Formula & Space group & Functional & Effective mass of electrons [m_e] \\
\hline
RbGeICl2 & Cm & ML-r²SCAN+rVV10 & 0.26 \\
Bi3SmSe6 & C2/m & ML-r²SCAN+rVV10 & 0.3 \\
AgMgInF6 & P-31c & ML-r²SCAN+U & 0.5 \\
CsTlSnHgTe4 & I-42m & ML-r²SCAN & 0.3 \\